Approximate values from a learned model for real and hypothetical materials (not calculations):

Ti5Si4(100) on top of AlN(0001)B, coincidence cell 2 | ML-r²SCAN+rVV10 (remark: this method failed a lab check) | W_sep: 3.48 J/m^2
RbI(100) on top of Cu2GeS3(010) | ML-r²SCAN+rVV10 (remark: this method failed a lab check) | W_sep: 0.24 J/m^2
SrS(100) on top of Ba2PbO4(001) | ML-r²SCAN+rVV10 (remark: this method failed a lab check) | W_sep: 0.74 J/m^2
P-6m2 NbN(10-10) on Fdd2 Ba3P4(110) | ML-r²SCAN+rVV10 (remark: this method failed a lab check) | W_sep: 1.00 J/m^2
Imma Ca3GeO(121) on F-43m ZnS(110) | ML-r²SCAN+rVV10 (remark: this method failed a lab check) | W_sep: 1.18 J/m^2
P63/mmc CaIn2P2(0001) on Fm-3m Cu(110), fit 2 | ML-r²SCAN+rVV10 (remark: this method failed a lab check) | W_sep: 2.40 J/m^2
MgPd(111) on top of Ru7B3(0001) | ML-r²SCAN+rVV10 (remark: this method failed a lab check) | W_sep: 3.67 J/m^2
P213 CoSi(111) on I4/mmm HfH2(101) | ML-r²SCAN+rVV10 (remark: this method failed a lab check) | W_sep: 3.33 J/m^2
β-MoTe2(001) on top of Ag2MoO4(111), coincidence cell 2 | ML-r²SCAN+rVV10 (remark: this method failed a lab check) | W_sep: 0.64 J/m^2
Pt(111) on top of Sc2S3(001) | ML-r²SCAN+rVV10 (remark: this method failed a lab check) | W_sep: 1.66 J/m^2
P6/mmm TaB2(0001) on Fm-3m VN(100) | ML-r²SCAN+rVV10 (remark: this method failed a lab check) | W_sep: 3.55 J/m^2
InSb(110) on top of PtCoO2(0001) | ML-r²SCAN+rVV10 (remark: this method failed a lab check) | W_sep: 3.41 J/m^2
P6/mmm NdGa2(0001) on I4/mmm TiAl3(001), fit 2 | ML-r²SCAN+rVV10 (remark: this method failed a lab check) | W_sep: 2.97 J/m^2
InN(10-10) on top of In4Se3(010) | ML-r²SCAN+rVV10 (remark: this method failed a lab check) | W_sep: 0.93 J/m^2
Co2MnSi(110) on top of Zr9P2(010) (Pbam) | ML-r²SCAN+rVV10 (remark: this method failed a lab check) | W_sep: 3.56 J/m^2
TiSe2(0001) on top of CdSiAs2(101) | ML-r²SCAN+rVV10 (remark: this method failed a lab check) | W_sep: 0.31 J/m^2
P4/mmm CoPt(001) on Pm-3m BaSnO3(110) | ML-r²SCAN+rVV10 (remark: this method failed a lab check) | W_sep: 2.25 J/m^2
R-3m Bi2Te2S(0001) on P63/mmc SrIn2P2(0001) | ML-r²SCAN+rVV10 (remark: this method failed a lab check) | W_sep: 0.74 J/m^2
SrPd2(111) on top of AlInN2(100) [wurtzite (11-20)] | ML-r²SCAN+rVV10 (remark: this method failed a lab check) | W_sep: 2.02 J/m^2
Ag(110) on top of Cr(100), coincidence cell 3 | ML-r²SCAN+rVV10 (remark: this method failed a lab check) | W_sep: 2.22 J/m^2
SiO2(110) (I-42d) on top of Li2S(111) | ML-r²SCAN+rVV10 (remark: this method failed a lab check) | W_sep: 1.37 J/m^2
Na(100) on top of TbN(100) | ML-r²SCAN+rVV10 (remark: this method failed a lab check) | W_sep: 0.53 J/m^2
Fm-3m Pd(111) on Fm-3m TiC(100), fit 2 | ML-r²SCAN+rVV10 (remark: this method failed a lab check) | W_sep: 3.21 J/m^2
Ti2InN(10-10) on top of SrCuAs(10-10) | ML-r²SCAN+rVV10 (remark: this method failed a lab check) | W_sep: 1.06 J/m^2
HfSi(210) on top of SrTiO3(100) | ML-r²SCAN+rVV10 (remark: this method failed a lab check) | W_sep: 1.75 J/m^2
Sr(0001) on top of La2O2Te(102) | ML-r²SCAN+rVV10 (remark: this method failed a lab check) | W_sep: 0.72 J/m^2
Al(111) on top of Cu2ZnGeS4(001) | ML-r²SCAN+rVV10 (remark: this method failed a lab check) | W_sep: 0.96 J/m^2
LiF(100) on top of Ag2BaGeS4(001) | ML-r²SCAN+rVV10 (remark: this method failed a lab check) | W_sep: 0.25 J/m^2
P-3m1 CaZn2As2(0001) on Pnma GeSe(001) | ML-r²SCAN+rVV10 (remark: this method failed a lab check) | W_sep: 0.52 J/m^2
I4/mmm Ba2PbO4(110) on P63/mmc SrAgP(10-12) | ML-r²SCAN+rVV10 (remark: this method failed a lab check) | W_sep: 1.48 J/m^2
Imm2 Cu2GeTe3(010) on Pnna GeAsSe(001), fit 2 | ML-r²SCAN+rVV10 (remark: this method failed a lab check) | W_sep: 0.20 J/m^2
CaCd2P2(0001) on top of CaNb2O4(010) | ML-r²SCAN+rVV10 (remark: this method failed a lab check) | W_sep: 1.23 J/m^2